These calculated values have been blurred a little, so none is exact.

Based on approximate r2SCAN with HSE06 band edges, the hole barrier for the HfNi2Ga/Cd2SeTe (001) metal-semiconductor junction (remark: this method failed its lab check) is estimated at about 0.86 eV.
For the segregation energy (from the interior of GaN) for a substitutional Mg impurity (Al or Ga site) at the Al0.25Ga0.75N/GaN(0001) interface (2.85×10¹⁴/cm²), the approximate HSE06 hybrid DFT value is -0.1 eV.
Q: What is the approximate r2SCAN meta-GGA upper bound on the migration barrier (in all three dimensions) for Al-vacancy-assisted migration of Al-site Si in aluminium oxide (C2/m, θ-phase, -2 charge state)? A: about 3.94 eV.
The approximate r2SCAN meta-GGA migration barrier (in all three dimensions) for Ar migration by the interstitial mechanism in BeO (P63mc, wurtzite, charge 0) is 1.4 eV.
What does approximate HSE06 hybrid DFT give for the binding energy (positive if they attract) (H_i(+1) + N_i(-1) → H_i–N_i(0)) of the H–N complex (H_i–N_i) in m-hafnium dioxide (remark: H_i–N_i can rearrange into a lower defect; N_i can rearrange into a lower defect)? about 1.2 eV.
With the approximate HSE06 hybrid DFT functional, the transition level below conduction band (-1/-2) for Sn on Ga's site next to a vacancy of Ga in wurtzite GaN (P63mc) works out to about 0.7 eV.
For Hf-vacancy-assisted migration of Hf-site Zr in hafnium dioxide (P2_1/c, monoclinic, -4 charge state), the top of the highest hop in which the guest moves at the approximate r2SCAN meta-GGA level of theory is 2.6 eV.
We consider F interstitial migration in dicopper oxide (Pn-3m, cuprite, -1 charge state) (remark: The lowest form's or the saddle's largest moves, in the smaller cell and then in HSE06, add up to over 0.8 Å, so HSE06's value is less sure), for which the approximate HSE06 hybrid DFT migration barrier (in all three dimensions) is about 0.17 eV.
Method: approximate HSE06 hybrid DFT; property: energy relative to the main interface site (in place of As, in the interior of GaAs); structure: N substituting for As at the Al0.25Ga0.75As/GaAs(001) heterointerface (1.56×10¹⁴/cm²); value: 0.3 eV.
